ML-r2SCAN+rVV10 gives cubic Si(111) covered by hexagonal NdGa2(10-11), coincidence cell 3 (remark: this method failed a lab check) a work of separation of 2.35 J/m². ML-r2SCAN+rVV10 predicts that cubic Si(100) covered by cubic TiN(100), coincidence cell 2 (remark: this method failed a lab check) has a work of separation of 1.40 J/m².